Values estimated by a neural network for known or invented materials.

We ran ML-DFT (r2SCAN) on Fe2 In1 Ru3 (#139) and found that its second-order elastic constant C33 is 277 GPa.
When Hg2Sb2Se2S3 (C2/m) is calculated with ML-r²SCAN+rVV10, the second-order elastic constant C33 is 39 GPa.
When Cr2Ni (Cmme) is calculated with ML-DFT (r2SCAN), the second-order elastic constant C33 is 267 GPa.
We ran ML-DFT (r2SCAN) on Co1 Cu2 F1 (#187) and found that its second-order elastic constant C33 is 198 GPa.
We ran ML-r²SCAN+rVV10 on Tl2GeBiSe7 (Cm) and found that its second-order elastic constant C33 is 36 GPa.
We ran ML-DFT (r2SCAN) on Co5AlGe (P4/mmm) and found that its second-order elastic constant C33 is 223 GPa.
We ran ML-r²SCAN+U on InV2B6 (P-1) and found that its second-order elastic constant C33 is 322 GPa.
We ran ML-r²SCAN+rVV10 on C2 I3 N2 Rb1 (#59) and found that its second-order elastic constant C33 is 16 GPa.
When Co3Re2B8 (P4/mbm) is calculated with ML-DFT (r2SCAN), the second-order elastic constant C33 is 595 GPa.
We ran ML-DFT (r2SCAN) on Rh3 Sn1 Zr2 (#164) and found that its second-order elastic constant C33 is 239 GPa.
When Co2 Mg10 Mn3 Se15 (#148) is calculated with ML-DFT (r2SCAN), the second-order elastic constant C33 is 120 GPa.
We ran ML-DFT (r2SCAN) on Ca1 Li2 O8 S2 (#67) and found that its second-order elastic constant C33 is 106 GPa.